According to ML-r2SCAN, GaGe2 (C2/m, no. 12) has a predicted energy gap of 0.00 eV. At the ML-r2SCAN+rVV10 level, Ba4SbAsCl2 (P2/m, no. 10) shows a predicted energy gap of 1.00 eV. At the ML-r2SCAN+rVV10 with HSE06 band edges level, hexagonal Ru(10-11) deposited on rhombohedral Sb2Te3(0001) (remark: this method failed a lab check) shows a Schottky barrier height for electrons of -0.16 eV. At the ML-r2SCAN level, YRh2/Ge(111) shows a specific interfacial energy of -0.10 J/m^2. At the ML-r2SCAN+rVV10 level, TiN(001) on CaO(110) (remark: this method failed a lab check) shows an interface separation energy of 1.27 J/m^2. According to ML-r2SCAN, Pd2Si (I4/mmm, no. 139) has a predicted energy gap of 0.00 eV. According to ML-r2SCAN, the Ni3Mo–a-Al2O3 interface, with 7 O/nm² at the interface (remark: a learned potential made the glass; this method failed a lab check) has an effective gate work function φm,eff of 5.60 eV. At the ML-r2SCAN+rVV10 with HSE06 band edges level, Pt(111) on MgGa2O4(001) shows a Schottky barrier height for electrons of 2.35 eV.